Properties predicted by machine learning for materials that may not exist (not calculations).

When F_S in trigonal MoSeS (space group #164) (in the growth that favours it most) is calculated with ML-r2SCAN+rVV10 with HSE06 band edges (remark: further charges may be stable), the ΔE_f(q = -1) with the Fermi energy at the VBM is 2.74 eV.

We ran ML-r2SCAN meta-GGA on rhombohedral LaIrSn (space group #146) and found that its zero-point energy correction is 19.4 meV/atom.

We ran ML-r2SCAN+rVV10 on monoclinic RbBa2Sr8MgCl23 (space group #5) and found that its estimated band-gap energy (incl. SOC) is 5.67 eV.

We ran ML-r2SCAN+rVV10 on monoclinic BaSb2As (space group #12) and found that its mass per unit volume is 5.78 g/cm^3.